LaMoO4 in C2/c
functional: ML-PBEsol+U
total integrated IR intensity: 6978 km/mol

SrZnNi(AsO4)2 in P-1, #2
functional: ML-r2SCAN+U and HSE06
total integrated IR intensity: 6555 km/mol

HgGa2O4 in P4_122, #91
functional: ML-r2SCAN+U and HSE06
total integrated IR intensity: 4737 km/mol

potassium stannate in Pnma, #62
functional: ML-r2SCAN meta-GGA
total integrated IR intensity: 2538 km/mol

Sr2Ge(BO3)2 in C2/m, #12
functional: ML-r2SCAN+U and HSE06
total integrated IR intensity: 9813 km/mol

SrSn3Te4 in P6_3/mmc, #194
functional: ML-r2SCAN+rVV10 and r2SCAN
total integrated IR intensity: 4162 km/mol

copper(I) tetracyanoborate in P-43m, #215
functional: ML-r2SCAN meta-GGA
total integrated IR intensity: 1076 km/mol

BaMgTa2O7 in P-1, #2
functional: ML-r2SCAN meta-GGA
total integrated IR intensity: 12937 km/mol

CsNaPdTe2 in Cmc2_1, #36
functional: ML-r2SCAN+rVV10 and r2SCAN
total integrated IR intensity: 339 km/mol

cesium hexafluoroniobate in P4_2/mcm, #132
functional: ML-r2SCAN meta-GGA
total integrated IR intensity: 2293 km/mol

HgCd4O8 in C2/m, #12
functional: ML-r2SCAN+U and HSE06
total integrated IR intensity: 5018 km/mol

Fr2CuNbSe4 in Fddd, #70
functional: ML-r2SCAN+rVV10 and r2SCAN
total integrated IR intensity: 648 km/mol

Tm2Sr(SeO4)2(TeO3)2 in P-1, #2
functional: ML-r2SCAN and HSE06
total integrated IR intensity: 12653 km/mol

C14H19N3O3 in P-1, #2
functional: ML-r2SCAN meta-GGA
total integrated IR intensity: 12025 km/mol

Sr2Ru3S8 in C2/m, #12
functional: ML-r2SCAN and HSE06
total integrated IR intensity: 4735 km/mol

Y35BiMo6O72 in P1, #1
functional: ML-r2SCAN+U and HSE06
total integrated IR intensity: 43527 km/mol